Estimates, from a fitted model

Columns: ML-estimated Vickers hardness [gigapascals]; ML-estimated rigidity [GPa]
titanium hafnium carbide (Ti₀.₅₅Hf₀.₄₅C): 26.9, 190
Pd-Pt-Ga compound PdPtGa: 4.40, 54
trigonal Te₅Fe₆ [P3₁12, no. 151]: 2.21, 23
YIr3C [Pm-3m]: 6.6, 100
Ba₀.₆Ca₀.₄Ga₂SiSe₆: 4.03, 20
zirconium germanide (Zr₂Ge): 9.5, 80
Mn-Nb compound Mn₁.₄₂Nb₁.₅₈: 7.1, 90
yttrium platinum carbide (YPt₃C): 5.1, 68
cubic Ti-Mn-Mo compound TiMnMo [Im3̄m, no. 229]: 7.5, 69
Ta0.71W0.29C: 15.6, 210
HfNbTaTiMoC₅: 26.9, 200
Ti-Pt compound Ti₀.₆₁Pt₁.₃₉: 4.51, 100
SiTe1.7S0.3: 1.78, 9
cesium potassium platinum chloride (Cs₁.₉₂K₀.₀₈PtCl₄): 0.73, 6.0
Ti0.2V0.8C: 35.1, 210
ScN12: 1.49, 8.0
BaBSbF10: 1.77, 12
dysprosium lanthanum zirconium oxide (Dy₁.₉₁La₀.₀₉Zr₂O₇): 12.6, 90
La₂Si₀.₆Ge₀.₄O₅: 7.6, 50
Sc₂PIr₆: 9.4, 120
Yb-Ag compound Yb₂Ag: 0.92, 14
strontium arsenide (Sr₂As): 2.01, 24
sodium copper selenide (Na₁.₈₈Cu₀.₁₂Se): 0.99, 14
Sn-Ba compound Sn₄Ba₅: 1.56, 16